# A fitted model's guesses for known or invented materials (not first-principles results)

ML-G0W0 with spin-orbit coupling run on Zn2PdCl6 (C2/m) finished: estimated E_gap = 3.75 eV